compound & space group & case & functional & remark & result \\
\hline
SrBiTaO6 & Cc & T = 300 K & ML-r2SCAN & - & volumetric heat capacity at constant volume 2.17 MJ/(m³ K) \\
Cr6CuNi2Pd3 & P4/mmm & - & ML-r2SCAN & - & cohesive energy E_c including the spin-orbit interaction 3.93 eV/atom \\
Zn7Pd8Pt & Pmm2 & - & ML-r2SCAN & probably metallic, and in good metals electrons carry most of the heat & minimum lattice thermal conductivity κ_min 0.86 W m-1 K-1 \\
Ra4SrCa3Ag8Sb8 & P-3m1 & - & ML-r2SCAN+rVV10 & - & single-crystal elastic constant C12 33 GPa \\
B6C & R-3m & - & ML-r2SCAN & - & vib. free energy (1000 K) 0 meV/atom \\
Sc2V21C6 & P-3m1 & - & ML-r2SCAN & - & spin polarization ratio at the Fermi level -6 % \\
LiCuIn2Se4 & I-4 & - & ML-r2SCAN+rVV10 & - & effective hole mass parallel to the ab plane 1.06 m₀ \\
Ta4AlIr5 & P4/mmm & - & ML-r2SCAN & - & intensity reflection coefficient at 450 nm 53.9 % \\